Surrogate-model predictions

ML-estimated r²SCAN+rVV10 run on tetragonal SnO2 (110)/cubic BP (100) finished: interfacial work of separation = 2.94 J m⁻²
ML-estimated r²SCAN+rVV10 run on rhombohedral Ti8C5 (01-12)/tetragonal InGaAs2 (001) [zincblende (100)] (remark: this method failed a lab check: work of separation) finished: interfacial work of separation = 2.26 J m⁻²
ML-estimated r²SCAN+rVV10 run on NaCl-type TbTe (100)/face-centered cubic Au (111) finished: interfacial work of separation = 1.7 J m⁻²
ML-estimated r²SCAN+rVV10 run on cubic CoGa (110)/hexagonal Re (0001) finished: interfacial work of separation = 4.22 J m⁻²
ML-estimated r²SCAN+rVV10 run on TiSi2 (010) [Cmcm]/cubic In2O3 (100) (remark: this method failed a lab check: work of separation) finished: interfacial work of separation = 2.49 J m⁻²
ML-estimated r²SCAN+rVV10 run on hexagonal Ru (0001)/cubic NiAl (111) finished: interfacial work of separation = 4.18 J m⁻²
ML-estimated r²SCAN+rVV10 run on A15 W (110)/monoclinic Nb2Se3 (10-1) finished: interfacial work of separation = 2.13 J m⁻²
ML-estimated r²SCAN+rVV10 run on cubic YSe (100)/face-centered cubic Pb (111) finished: interfacial work of separation = 0.76 J m⁻²
ML-estimated r²SCAN+rVV10 run on polar orthorhombic ZrO2 (100)/cubic antiperovskite Sr3BiN (110) finished: interfacial work of separation = 0.86 J m⁻²
ML-estimated r²SCAN+rVV10 run on rhombohedral CuAlO2 (11-20)/hexagonal BN (0001) finished: interfacial work of separation = 0.39 J m⁻²
ML-estimated r²SCAN+rVV10 run on orthorhombic WP2 (021)/6H SiC (10-10) (remark: this method failed a lab check: work of separation) finished: interfacial work of separation = 3.02 J m⁻²
ML-estimated r²SCAN+rVV10 run on cubic SrCl2 (110)/cubic SiGe (110) finished: interfacial work of separation = 0.4 J m⁻²
ML-estimated r²SCAN+rVV10 run on half-Heusler DyNiSb (100)/cubic ZnTe (110) finished: interfacial work of separation = 1.11 J m⁻²
ML-estimated r²SCAN+rVV10 run on B2 HoHg (100)/tetragonal BaSrTi2O6 (110) [perovskite (100)] (remark: this method failed a lab check: work of separation) finished: interfacial work of separation = 2.89 J m⁻²
ML-estimated r²SCAN+rVV10 run on rhombohedral PdCoO2 (01-12)/rhombohedral MoS2 (0001) (remark: this method failed a lab check: work of separation) finished: interfacial work of separation = 0.71 J m⁻²
ML-estimated r²SCAN+rVV10 run on hexagonal Li3As (10-10)/rhombohedral KDyS2 (10-14) finished: interfacial work of separation = 0.61 J m⁻²
ML-estimated r²SCAN+rVV10 run on cubic YIr2 (111)/tetragonal Hf2Ge (112) finished: interfacial work of separation = 5.1 J m⁻²
ML-estimated r²SCAN+rVV10 run on Pm-3m TmTl(111) on Fm-3m LaMg3(111) finished: interfacial work of separation = 2.27 J m⁻²
ML-estimated r²SCAN+rVV10 run on Pnma LaCrO3(100) on F-43m ZnS(110) finished: interfacial work of separation = 1.39 J m⁻²
ML-estimated r²SCAN+rVV10 run on cubic LaPt2 (111)/cubic Cs2GeF6 (111) (remark: this method failed a lab check: work of separation) finished: interfacial work of separation = 0.65 J m⁻²
ML-estimated r²SCAN+rVV10 run on Cmcm Nb2B3(010) on P-6m2 MoC(10-10) finished: interfacial work of separation = 5.12 J m⁻²
ML-estimated r²SCAN+rVV10 run on hexagonal YSF (10-10)/rhombohedral KHoS2 (10-14) finished: interfacial work of separation = 0.55 J m⁻²
ML-estimated r²SCAN+rVV10 run on cubic LaPt2 (100)/fluorite-type RaF2 (111) (remark: this method failed a lab check: work of separation) finished: interfacial work of separation = 1.26 J m⁻²
ML-estimated r²SCAN+rVV10 run on Pm-3m ThTe(110) on P-3m1 ZrTe2(0001) finished: interfacial work of separation = 1.02 J m⁻²
ML-estimated r²SCAN+rVV10 run on P-421m BaS3(001) on Cmmm CdUO4(010) finished: interfacial work of separation = 0.59 J m⁻²
ML-estimated r²SCAN+rVV10 run on cubic ScAl3 (111)/hexagonal Zr (10-11) finished: interfacial work of separation = 2.97 J m⁻²
ML-estimated r²SCAN+rVV10 run on hexagonal Li3As (10-10)/tetragonal Ca4As2O (101) finished: interfacial work of separation = 1.03 J m⁻²
ML-estimated r²SCAN+rVV10 run on cubic RbCl (100)/GaSe (0001) [P6_3/mmc] finished: interfacial work of separation = 0.21 J m⁻²
ML-estimated r²SCAN+rVV10 run on B2 YbIn (111)/rhombohedral KPrTe2 (0001) (remark: this method failed a lab check: work of separation) finished: interfacial work of separation = 0.68 J m⁻²
ML-estimated r²SCAN+rVV10 run on cubic ZrRu (111)/tetragonal SrWO4 (112) (remark: this method failed a lab check: work of separation) finished: interfacial work of separation = 1.58 J m⁻²
ML-estimated r²SCAN+rVV10 run on P-6m2 MoC(10-10) on P63/mmc Er(0001) finished: interfacial work of separation = 4.65 J m⁻²
ML-estimated r²SCAN+rVV10 run on Fm-3m Li3Sb(100) on Fd-3m Si(111) finished: interfacial work of separation = 1.81 J m⁻²